Rough figures, taken from calculations and perturbed at random.

Entry for S_Sb at the InAs/GaSb(001) interface (impurity sheet density 1.33×10¹⁴ cm⁻²): approximate r²SCAN energy for Sb-site substitution in the seventh GaSb atomic plane with respect to the main interfacial site = 0.32 eV.
Entry for the Ge/Si0.25Ge0.75(001) heterojunction with Na incorporated interstitially at the interface (impurity sheet density 1.59×10¹⁴ cm⁻²) (remark: the alloy is an ordered stand-in): approximate r²SCAN interstitial site energy in the bulk-like region of Ge, referenced to the main interfacial site = 0.06 eV.
Approximate r²SCAN relative energy (Si-site substitution in the 6th Si0.25Ge0.75 atomic layer vs. main interfacial site) for substitutional C on Ge or Si sites at the Ge/Si0.25Ge0.75(001) interface (impurity sheet density 1.59×10¹⁴ cm⁻²) (remark: the alloy is an ordered stand-in): 0.03 eV.
Turning to aluminum substituted for gallium or indium at the interface between In0.25Ga0.75N and the GaN(0001) substrate (impurity sheet density 2.85×10¹⁴ cm⁻²), the approximate r²SCAN energy at the Ga site in bulk GaN relative to the main interface site amounts to 0.1 eV.
Approximate HSE06 puts the energy of the substitutional solute deep inside the Ge region, relative to the primary interface site for Be in place of Ge or Si at the interface of Ge on Si(111) (1.95×10¹⁴ per cm²) at about -0.19 eV.
For a system consisting of Si in place of Al or Ga at the interface of Al0.5Ga0.5As on GaAs(001) (1.56×10¹⁴ per cm²), the approximate r²SCAN energy change on moving the impurity from the main interface site to the Al site in the first atomic layer of Al0.5Ga0.5As is 0.00 eV.
Modelling interfacial F_i in Si0.5Ge0.5/Ge(001) (impurity sheet density 1.55×10¹⁴ cm⁻²) (remark: the alloy is an ordered stand-in) with approximate r²SCAN, one finds that the ΔE (interface interstitial minus main interface site) is 0.02 eV.
Using approximate HSE06, we find that the energy of the substitutional solute deep inside the Si region, relative to the primary interface site for Se incorporated on Ge or Si sites at the boundary between the Si0.75Ge0.25 layer and the underlying Si(110) (impurity sheet density 1.19×10¹⁴ cm⁻²) (remark: the alloy is an ordered stand-in) is about 0.1 eV.
Using approximate r²SCAN, we find that the ΔE (main interface site → interstitial site in bulk In0.25Ga0.75As) for interstitial F at the In0.25Ga0.75As/GaAs(001) interface (impurity sheet density 1.56×10¹⁴ cm⁻²) is 0.00 eV.
Result for Sb in place of Ge or Si at the interface of Ge on Si(110) (1.59×10¹⁴ per cm²), approximate HSE06 level, energy difference ΔE (substitutional site in the 3rd Si atomic plane minus main interfacial site): 0.0 eV.
This section concerns O in place of As at the interface of AlAs on GaAs(001) (1.56×10¹⁴ per cm²) (remark: a nearly equal site gives another shift), whose energy at the As site in bulk AlAs relative to the main interface site in approximate r²SCAN is about 0.0 eV.
If you need the interstitial site energy in the bulk-like region of Si, referenced to the main interfacial site for interfacial Br_i in GaP/Si(001) (impurity sheet density 1.69×10¹⁴ cm⁻²), approximate r²SCAN gives 0.31 eV.
Result for Sn incorporated on Ge or Si sites at the boundary between the Si0.5Ge0.5 layer and the underlying Si(110) (impurity sheet density 1.19×10¹⁴ cm⁻²) (remark: the alloy is an ordered stand-in), approximate HSE06 level, energy of the substitutional solute deep inside the Si region, relative to the primary interface site: about -0.04 eV.
Applied to substitutional Sc on the Al, Ga or In site at the In0.5Al0.5As/In0.5Ga0.5As(001) heterointerface (impurity sheet density 1.44×10¹⁴ cm⁻²), approximate r²SCAN gives the energy at the In site in bulk In0.5Al0.5As relative to the main interface site as 0.14 eV.
At the approximate r²SCAN level, the energy at the In site in bulk In0.5Al0.5P relative to the main interface site for substitutional Sn on the Al, Ga or In site at the In0.5Al0.5P/In0.5Ga0.5P(001) heterointerface (impurity sheet density 1.55×10¹⁴ cm⁻²) is about 0.0 eV.
For the energy at the As site in bulk In0.5Al0.5As relative to the main interface site of Te in place of As at the interface of In0.5Al0.5As on In0.5Ga0.5As(001) (1.44×10¹⁴ per cm²), approximate HSE06 yields about 0.28 eV.
Our approximate r²SCAN estimate of the E_rel (replacing As, GaAs atomic layer 3, ref. main interface site) for oxygen substituted for arsenic or phosphorus at the interface between In0.5Ga0.5P and the GaAs(001) substrate (impurity sheet density 1.56×10¹⁴ cm⁻²) is about 0.55 eV.
